Estimates for ideal, clean interfaces

TmTl(110) deposited on monoclinic HfZrO4(10-2) [ferroelectric hafnia (210)]
functional: ML-predicted r2SCAN+rVV10
remark: this method failed a lab check: work of separation
ideal work of separation: 1.86 J m-2

Ta2C(10-10) deposited on YTaO4(001)
functional: ML-predicted r2SCAN+rVV10
remark: this method failed a lab check: work of separation
ideal work of separation: 2.49 J m-2

GeSe(100) deposited on Ho2O2Se(01-11)
functional: ML-predicted r2SCAN+rVV10
ideal work of separation: 0.48 J m-2

Nd2O2Se(0001) deposited on AlInP2(100) [zincblende (110)]
functional: ML-predicted r2SCAN+rVV10
ideal work of separation: 0.82 J m-2

LiZn(111) deposited on Cu2GeTe3(101)
functional: ML-predicted r2SCAN+rVV10
ideal work of separation: 1.57 J m-2

Ti3AlC2(0001) deposited on YB12(110)
functional: ML-predicted r2SCAN+rVV10
ideal work of separation: 5.52 J m-2

TaAs(001) deposited on PrMg2(110)
functional: ML-predicted r2SCAN+rVV10
ideal work of separation: 2.9 J m-2

Cmc21 Zn2PN3(100) on I41/amd ThSiO4(110)
functional: ML-predicted r2SCAN+rVV10
ideal work of separation: 0.82 J m-2

ZrMo2(100) deposited on PtIn2(111)
functional: ML-predicted r2SCAN+rVV10
ideal work of separation: 3.11 J m-2

Pmn21 WTe2(001) on I4/mmm Ba4As2O(001)
functional: ML-predicted r2SCAN+rVV10
remark: this method failed a lab check: work of separation
ideal work of separation: 0.56 J m-2

MnPt(101) deposited on CaAl4O7(100)
functional: ML-predicted r2SCAN+rVV10
remark: this method failed a lab check: work of separation
ideal work of separation: 0.92 J m-2

Pm-3m VTc(100) on C2/m Ga4GeO8(20-1)
functional: ML-predicted r2SCAN+rVV10
remark: this method failed a lab check: work of separation
ideal work of separation: 1.51 J m-2

Ga(010) on KCl(001) (rock salt structure)
functional: ML-predicted r2SCAN+rVV10
remark: this method failed a lab check: a work of adhesion's change between two substrates
ideal work of separation: 0.27 J m-2

P63/mmc La(0001) on F-43m HoNiSb(110)
functional: ML-predicted r2SCAN+rVV10
remark: this method failed a lab check: work of separation
ideal work of separation: 2.17 J m-2

MgO2H2(0001) deposited on SrO(100)
functional: ML-predicted r2SCAN+rVV10
ideal work of separation: 0.92 J m-2

Pb(111) deposited on LaRu2(111)
functional: ML-predicted r2SCAN+rVV10
ideal work of separation: 2.01 J m-2

Fm-3m PtIn2(110) on R-3m NaRhO2(10-14)
functional: ML-predicted r2SCAN+rVV10
remark: this method failed a lab check: work of separation
ideal work of separation: 1.53 J m-2

CdZnTe2(112) [zincblende (110)] deposited on PtGeSe(010)
functional: ML-predicted r2SCAN+rVV10
ideal work of separation: 0.57 J m-2

Ga(010)/SiO2(101) (α-cristobalite structure) interface
functional: ML-predicted r2SCAN+rVV10
remark: this method failed a lab check: a work of adhesion's change between two substrates
ideal work of separation: 0.24 J m-2

Ti(10-11) deposited on ZrW2(110)
functional: ML-predicted r2SCAN+rVV10
ideal work of separation: 5.1 J m-2

Pnma CaTiO3(010) on P-4m2 Ga2AsP(112) [zincblende (110)]
functional: ML-predicted r2SCAN+rVV10
ideal work of separation: 0.54 J m-2

Hf3Ge2(110) deposited on cubic CdS(110)
functional: ML-predicted r2SCAN+rVV10
remark: this method failed a lab check: work of separation
ideal work of separation: 2.2 J m-2

Fm-3m TiC(100) on Fm-3m Ca(110)
functional: ML-predicted r2SCAN+rVV10
ideal work of separation: 1.44 J m-2

Mn5Ge3(10-10) deposited on WC(10-10)
functional: ML-predicted r2SCAN+rVV10
ideal work of separation: 3.2 J m-2